Machine-learning estimates for possibly hypothetical materials (not first-principles results)

1. V(110) on BeS(110): ML-r2SCAN+rVV10 with HSE06 band edges (remark: this method failed a lab check) Schottky barrier height for electrons 1.05 eV